Crystal & Method & Remark & Work of separation W$_{sep}$ [J m⁻²] \\
\hline
CuAu(101)/A-type sesquioxide-structured lanthanum oxide (0001) interface & ML-r2SCAN+rVV10 & this method failed a lab check & 0.91 \\
Pt3Sn(111) on La2SiO5(−101) (X1 oxyorthosilicate structure) & ML-r2SCAN+rVV10 & this method failed a lab check & 1.03 \\
sodium(110)/rutile-structured magnesium fluoride (100) interface & ML-r2SCAN+rVV10 & this method failed a lab check & 0.28 \\
Mo(110) on ScN(001) (rock salt structure) & ML-r2SCAN+rVV10 & this method failed a lab check & 2.18 \\
nickel(001)/Ta-terminated CuAl2-structured ditantalum boride (001) interface & ML-r2SCAN+rVV10 & this method failed a lab check & 5.60 \\
strontium(001)/Ca-terminated orthorhombic perovskite-structured calcium titanate (010) interface & ML-r2SCAN+rVV10 & this method failed a lab check & 1.01 \\
thallium(0001)/rhenium diboride-structured rhenium diboride (10−10) interface & ML-r2SCAN+rVV10 & this method failed a lab check & 1.90 \\
tantalum(110)/fluorite-structured strontium fluoride (110) interface & ML-r2SCAN+rVV10 & this method failed a lab check & 0.72 \\
Y(0001) on Al-ended Ti3AlC2(0001) (312 MAX structure) & ML-r2SCAN+rVV10 & this method failed a lab check & 2.67 \\
Na(110) on C(110) (diamond structure) & ML-r2SCAN+rVV10 & this method failed a lab check & 1.76 \\
palladium(001)/rock salt-structured lithium fluoride (110) interface & ML-r2SCAN+rVV10 & this method failed a lab check & 0.66 \\
copper(111)/scheelite-structured barium tungstate (001) interface & ML-r2SCAN+rVV10 & this method failed a lab check & 0.56 \\
lithium(110)/Ti-terminated 211 MAX-structured titanium tin carbide (0001) interface & ML-r2SCAN+rVV10 & this method failed a lab check & 2.16 \\
Ta(110) on Ta-ended Ta2B(001) (CuAl2 structure) & ML-r2SCAN+rVV10 & this method failed a lab check & 5.11 \\
aluminum(001)/rock salt-structured titanium carbide (001) interface & ML-r2SCAN+rVV10 & this method failed a lab check & 2.18 \\
nickel(111)/α-MoB-structured molybdenum monoboride (112) interface & ML-r2SCAN+rVV10 & this method failed a lab check & 4.51 \\